These notes report only estimates from a machine-learned model of what the named methods would give, not calculations or measurements. Some random noise has been added.

The film-substrate work of separation (including relaxation, with the impurity remaining on the surface where it is more stable) obtained with ML-predicted DFT-r2SCAN for the silver (111)/Ta-terminated ε-TaN-structured tantalum nitride (0001) stack with H impurities at 2.1e14 cm⁻² between the layers (remark: not checked against measurements) is 2.68 J m⁻².
Using ML-predicted DFT-HSE06, we find that the complex binding energy for neutral pair from neutral constituents (energy cost of separating the pair) for interstitial O next to interstitial W in 2H-MoS2 (P63/mmc) is 1.7 eV.
Method: ML-predicted DFT-HSE06; property: attachment energy (one extra neutral interstitial joining a neutral cluster, positive if bound); structure: an interstitial H atom trapped by a vacancy with three In on neighbouring lattice sites in silicon; value: 1.79 eV.
The ML-predicted DFT-HSE06 data give the binding energy (positive if they attract) (between neutral defects) for the Br-Mg pair (Br_O–Mg_Si) in quartz (silicon dioxide) (No. 154) as 7.40 eV.
As for a pair made of a Br-on-C substitution and S at an interstitial site in 4H-SiC, the Eb (> 0 is attractive) for neutral pair from neutral constituents with ML-predicted DFT-HSE06 comes out at 2.19 eV.
The entry for a defect pair of a Pd interstitial defect and vanadium replacing Hf in HfO₂ (Pca2₁) records the ML-predicted DFT-HSE06 pairing energy for neutral defects (> 0 is attractive) as 2.33 eV.
This section concerns Se on Te's site next to interstitial vanadium in zinc-blende CdTe (F-43m), whose E_bind (positive means attraction) for neutral pair from neutral constituents in ML-predicted DFT-HSE06 is 0.3 eV.
The ML-predicted DFT-r2SCAN result for the minimum segregation energy (interface minus semiconductor interior, at the most favourable site) of the Sc interstitial at the boundary between silicon (111) and a film of cobalt disilicide (remark: an idealized interface) is -0.7 eV.
What does ML-predicted DFT-HSE06 give for the binding energy of the complex (neutral pair from neutral constituents, > 0 is attractive) of the Pd_i-Si_Ga associate in GaAs? 0.6 eV.
